Estimated by a model fitted to DFT

4H-SiC, complex of the Hf-on-C substitution and one Ti atom in place of a host Si atom at nearest-neighbour separation
functional: surrogate HSE06
remark: shallow levels aren't counted
transition level above valence band (+2/+1): 0.85 eV

monoclinic ZrO2 in P21/c, oxygen in place of one zirconium atom beside nickel on the zirconium site
functional: estimated HSE06
remark: shallow levels aren't counted
thermodynamic -1/-2 level above the valence band: 1.83 eV